Estimates, from a fitted model

# ML-estimated stiffness coefficient C11 [GPa]; ML-estimated highest optical mode frequency [cm⁻¹]; ML-estimated enthalpy of formation [eV atom⁻¹]; ML-estimated volume per atom [Å³]
MnIr<sub>2</sub>S<sub>4</sub> 170 393 -0.62 17.96
CeSiB 210 674 -0.74 17.46
Gd<sub>2</sub>SiI<sub>2</sub> 67 299 -1.3 33.1
La0.98Nd0.02N0.94 190 291 -1.6 18.47
Os<sub>0.65</sub>Ru<sub>0.35</sub> 696 233 -0.03 13.84
Ce<sub>0.92</sub>Sm<sub>0.08</sub>B<sub>6</sub> 460 1298 -0.54 10.15
Nb<sub>4.62</sub>Ni<sub>8.38</sub> (No. 166) 300 279 -0.23 13.14
Re<sub>0.25</sub>Os<sub>0.75</sub> 709 193 -0.12 14.09